Surrogate-model predictions

crystal & theory & remark & ideal work of separation [J/m²] \\
\hline
cubic ZnS(100)/HfGeO$_{4}$(001) interface & ML-r2SCAN+rVV10 & - & 0.5 \\
Pm-3m TiRe(100) on Cmcm HfSi2(010) & ML-r2SCAN+rVV10 & - & 5.8 \\
TiO$_{2}$(112) [I4$_{1}$/amd]/LiBr(100) interface & ML-r2SCAN+rVV10 & - & 0.7 \\
MgAu(110)/ZrSi$_{2}$(010) interface & ML-r2SCAN+rVV10 & - & 2.2 \\
Pm-3m RuAl(110) on P4mm BaTiO3(210) & ML-r2SCAN+rVV10 & this method failed a lab check: work of separation & 1.7 \\
SrRuO$_{3}$(010)/CoPt(100) interface & ML-r2SCAN+rVV10 & - & 3.6 \\
Li(110)–Zr-terminated CaZrO$_{3}$(010) interface & ML-r2SCAN+rVV10 & this method failed a lab check: a work of adhesion's change between two substrates & 1.2 \\
InGaP$_{2}$(001) [zincblende (100)]/ZnGa$_{2}$O$_{4}$(100) interface & ML-r2SCAN+rVV10 & - & 1.9 \\
Ba$_{2}$ZnAs$_{2}$(010)/MgBr$_{2}$(0001) interface & ML-r2SCAN+rVV10 & - & 0.3 \\
YMg(110)/Y$_{5}$Si$_{3}$(10$\bar{1}$0) interface & ML-r2SCAN+rVV10 & - & 2.1 \\
Fd-3m PrMg2(100) on P63/mmc Ti2InN(0001) & ML-r2SCAN+rVV10 & - & 2.8 \\
SrPd$_{2}$(111)/ZnSnF$_{6}$(01$\bar{1}$2) interface & ML-r2SCAN+rVV10 & this method failed a lab check: work of separation & 2.1 \\
Cmce Ga(111) on Pm-3m CoGa(110) & ML-r2SCAN+rVV10 & - & 2.3 \\
LaZn$_{5}$(10$\bar{1}$0)/PrPt$_{2}$(100) interface & ML-r2SCAN+rVV10 & - & 3.1 \\
Pnnm PtGe2(110) on Pm-3m SrHg(100) & ML-r2SCAN+rVV10 & - & 2.1 \\
Ir(111)–K-terminated KMgF$_{3}$(001) interface & ML-r2SCAN+rVV10 & this method failed a lab check: a work of adhesion's change between two substrates & 0.4 \\